At the ML-r2SCAN+rVV10 level, a-Zr0.71Al0.29O1.129N0.484 (remark: a learned potential made the glass) shows a Young's modulus of 151 GPa.

At the ML-HSE06 level, monoclinic C8H4O8Sn2 (space group Cm) shows an estimated band gap of 3.98 eV.

According to ML-r2SCAN, orthorhombic BaB2O3Te (space group Imm2) (remark: without LO-TO splitting) has a highest zone-center phonon of 1457 cm-1.

According to ML-r2SCAN+rVV10, double-layer TaPd2Te2 (remark: this method failed a lab check) has a work of separation of 0.374 J/m².